Estimates, from a fitted model

For each compound: ML-estimated longitudinal sound velocity v_L [km·s⁻¹]; ML-estimated thermal conductivity κ [W/(m K)]
HAg, 3.62 3.5
Li$_{0.968}$Ca$_{0.15}$Sc$_{0.85}$Zn$_{0.032}$Si$_2$O$_6$, 7.9 5.0
Zr$_2$AlO$_{0.54}$N$_{0.46}$ (P6$_3$/mmc), 6.8 18
EuLiSi$_2$, 4.78 2.6
Cd$_2$SiH$_2$O$_5$, 4.92 3.0
LiAl0.36Zn0.64, 5.2 51
Ta$_{0.15}$Nb$_{0.85}$C$_{0.969}$, 8.1 48
Gd2Zn3Cu9As7, 4.27 6.5
TeF6, 2.43 1.9
Cs$_2$Cd$_{0.2}$Pd$_{5.8}$O$_7$, 3.87 3.0
Ag$_2$Se$_{0.97}$S$_{0.03}$, 3.09 0.30
Pt$_{0.96}$Ni$_{0.04}$, 4.04 58
Dy0.94Ho0.06Br3, 2.59 0.8
Al$_5$Rh$_2$W$_2$, 6.0 21
SrCd$_2$Bi$_2$, 2.79 1.3
YBiAl, 3.91 13